| formula | space group | system | theory | remark | result |
|---|---|---|---|---|---|
| amorphous W58In42 oxide | - | - | ML-r2SCAN | a learned potential made the glass | static dielectric constant 11.8 |
| Ga (gallium) | Fm3̄m | La in dilute solid solution | ML-r2SCAN | - | heat of solution ΔH_sol from the pure element -0.77 eV |
| amorphous Al₀.₈In₀.₂Ox | - | - | ML-r2SCAN | a learned potential made the glass | static dielectric constant 10.0 |
| BaCa₂S₃ | P3̄m1 | Cu at the Ca position, under the most favorable growth conditions for the defect | ML-r2SCAN+rVV10 with HSE06 band edges | further charges may be stable | E_form (EF at midgap) 1.29 eV |
| amorphous Se₀.₄₂Ge₀.₂₉As₀.₂₉ | - | - | ML-r2SCAN+rVV10 | a learned potential made the glass | density (d) 4.57 g/cm3 |
| LiBiGe₃Te₅ | R3m | - | ML-r2SCANh | - | high-frequency relative permittivity 24.7 |
| In₂SiSeS₂ | C2/m | (010) face | ML-r2SCAN+rVV10 | - | surface energy per unit area 0.21 J m-2 |
| VCo₆Ga | P4/mmm | (112) face | ML-r2SCAN | - | E_vac − EF 4.89 eV |
| FrSr₂PuMg₂Ag₄F₂₂ | P1̄ | - | ML-r2SCAN and HSE06 | - | static relative permittivity 7.8 |
| Mn₄NiIr | P4/mmm | - | ML-r2SCAN | - | predicted VBM–CBM gap 0.00 eV |
| TiSi (titanium monosilicide) | F4̄3m | (211) face, from the bulk band edges | ML-r2SCAN | - | valence band maximum below the vacuum level 4.65 eV |
| YAgMgF₆ | P4₂nm | Cu at the Mg position, under the most favorable growth conditions for the defect | ML-r2SCAN with HSE06 band edges | further charges may be stable | E_form (EF at midgap) 0.19 eV |
| Hf₇ScAlCr₃C₆ | P4̄m2 | - | ML-r2SCAN | - | predicted VBM–CBM gap 0.00 eV |
| Y₂O₃ (yttrium oxide) | Ia3̄ | C at the O position, under the most favorable growth conditions for the defect | ML-r2SCAN with HSE06 band edges | further charges may be stable | E_form (EF at midgap) 3.36 eV |
| La₃O₄ | Cm | La–O exchange defect, charge: 0 | ML-r2SCAN+rVV10 | - | close anti-site pair energy 6.79 eV |
| CuMgGaSe₃ | Cm | - | ML-r2SCAN+rVV10 | - | shear modulus of elasticity 23.8 GPa |